Ca0.44Si0.35Ti0.17Al0.04OxNy glass (N/(N+O) = 0.06) by ML-r²SCAN+rVV10 (remark: a learned potential made the glass) => Young modulus 80 GPa